Estimates, from a fitted model

# ML-estimated formation enthalpy per atom [eV per atom]; ML-estimated total thermal conductivity [W/m·K]; ML-estimated volume modulus [gigapascals]; ML-estimated melting point [kelvin]
HfBr₄, -1.6 0.90 11.7 680
H23C6, -0.15 6.8 3.89 100
Dy₃FeO₆, -3.4 4.03 157 2200
SF₂, -1.4 1.77 9.9 240
CeAl₈Fe₄, -0.38 9.3 120 1500
Os₂Si, -0.19 14.8 314 2300
Co₂Re₃O₈, -1.5 4.96 184 1600
ErSb₀.₉₈As₀.₀₂, -1.2 14.3 66 2400